Estimated by a model fitted to DFT

[estimated HSE06] monoclinic HfO2, Al atom occupying a Hf site paired with Hf on the O site: binding energy, neutral complex from neutral partners = 5.2 eV
[ML-estimated HSE06] 4H-SiC, nearest-neighbour configuration of F on the Si sublattice and K substituting for Si: complex binding energy for total charge 0 = 3.2 eV
[ML-HSE06] Si, +3 state of Fe_int, diamond-cubic: rate-limiting migration barrier = 0.91 eV
[surrogate HSE06] α-Al2O3, Mn_Al substitutional defect in the first coordination shell of a single P atom replacing O: complex binding energy, Mn_Al(+1) + P_O(+1) → Mn_Al–P_O(+2) = 1.59 eV